YAu2Ru2 (P4/nmm) | ML-r2SCAN | bulk modulus 155 GPa
GeSiSb5 (31-2) (C2/m) | ML-r²SCAN+rVV10 | ionization energy 4.69 eV
Ti3Sn7O20 (Cmmm), N-for-O substitution | ML-r²SCAN with HSE06 band edges (remark: further charges may be stable) | transition level above valence band (0/-1) 1.95 eV
BaTlSi4BiMo2O14 (P21) | ML-r2SCAN | predicted band gap 2.09 eV
BaCO3 (010) (Pnma), from the bulk band edges | ML-HSE06 | ionization energy 6.18 eV
VCoGe (F-43m), at 300 K | ML-r2SCAN | isotopically pure lattice thermal conductivity 37 W/(m K)
monolayer HfS2 on ZrSiS | ML-r²SCAN+rVV10 with HSE06 band edges (remark: this method failed a lab check) | electron barrier 0.27 eV
bilayer VRuSe4 | ML-r²SCAN+rVV10 (remark: this method failed a lab check) | work of separation 0.376 J/m²
ZnSiAs2(110)/TlCl(100) interface | ML-r²SCAN+rVV10 (remark: this method failed a lab check) | work of separation 0.22 J/m²
Zr2Sb2MoP2Se9 (Cmc21) | ML-r²SCAN+rVV10 | energy of formation -0.75 eV/atom
Au6AlRh (P2/c) | ML-r2SCAN | predicted band gap 0.00 eV
Tl2In2GaGe5 (P4/mmm) | ML-PBEsol | predicted band gap 0.00 eV
a-Ge33Te35S32 | an ML model of a learned potential | density 4.20 g/cm³
TlCa2BrCl4 (P21) | ML-r2SCAN | energy of formation -2.30 eV/atom
SrI2·2H2O (C2/c) | ML-GW (G₀W₀@r²SCAN) | predicted band gap 6.25 eV
a-ZrO2 with a largely disordered NbZr metal gate | ML-r2SCAN (remark: a learned potential made the glass; this method failed a lab check) | effective work function 3.65 eV